Surrogate-model predictions for known or invented materials (not simulated directly):

| compound | symmetry | case | method | migration barrier [eV] |
|---|---|---|---|---|
| cubic HfTi7Ba8 | Fm-3m | Ba vacancy diffusion, path: the easiest | ML-r2SCAN on a learned potential's paths | 0.48 |